According to ML-r²SCAN+rVV10, amorphous Zr0.46Sr0.34Si0.2O1.66 (remark: a learned potential made the glass) has a density of 4.5 g/cm³.
At the ML-r²SCAN+rVV10 level, amorphous Ti0.53Bi0.25Zn0.22O1.655 (remark: a learned potential made the glass) shows a density of 5.9 g/cm³.
According to an ML model of a dielectric-dependent hybrid+SOC, the β-Al0.25In0.5Ga1.25O3/β-Ga1.25Al0.75O3 heterojunction (substrate: β-Al0.75Ga1.25O3(−201)) (remark: this method failed a lab check) has a hole barrier from the first layer into the second of 0.6 eV.
At the ML-r2SCAN level, Ni2Nd2(SeO3)(TeO3)I4 [P21/m] (temperature: 300) shows a mean lattice thermal conductivity with one isotope of each element at 300 K by the Boltzmann equation in r2SCAN of 0.9 W/(m K).
At the ML model of a dielectric-dependent hybrid+SOC level, the β-Ga0.5Al1.5O3/β-Al1.25In0.5Ga0.25O3 heterojunction (substrate: β-Al0.25Ga1.75O3(010)) (remark: this method failed a lab check) shows a hole barrier from the first layer into the second of 0.0 eV.
According to ML-r2SCAN, a (100) slab of AcTh2GeN5 [I4/mcm] (from the bulk band edges) has an ionization energy of 3.8 eV.
According to ML-r²SCAN+rVV10 with HSE06 band edges, a Sn(100) (I41/amd) contact on Rb2Te(111) (Fm-3m) (remark: this method failed a lab check) has an electron barrier of 1.0 eV.
At the ML-r²SCAN+rVV10 level, double-layer NbTe2Br2 (remark: this method failed a lab check) shows a work of separation of 0.24 J/m².
At the ML-r²SCAN+rVV10 level, amorphous AlHfZrOxNy (Al:Hf:Zr = 66:23:11, O:N = 50:50) (remark: a learned potential made the glass) shows a Young's modulus of 173 GPa.
At the ML-r²SCAN+rVV10 level, double-layer MgAl2Se4 (remark: this method failed a lab check) shows a work of separation of 0.23 J/m².
According to ML-r²SCAN and r²SCAN+rVV10, beryllium oxide (BeO) [P63mc] has a static permittivity of 7.
According to ML-r²SCAN+rVV10, NbN(100) (Fm-3m)/CsF(100) (Fm-3m) (remark: this method failed a lab check) has a work of separation of 0.5 J/m².
According to ML-HSE06, a (01-12) slab of CoMnF6 [R-3] (from the bulk band edges) has an ionization energy of 9.7 eV.
At the ML-r2SCAN level, Ag2MgSnSe4 [I-42m] (at 300 K) shows an isotopically pure lattice thermal conductivity of 0.7 W/(m K).
According to ML-HSE06, Rb6YCrCl12 [P21] has an electronic permittivity of 2.5.
According to ML-r2SCAN, Co and Sn on each other's sites in Ca2Co2Sn [P4/mbm] (charge: 0) has an energy to exchange two nearby atoms of 1.3 eV.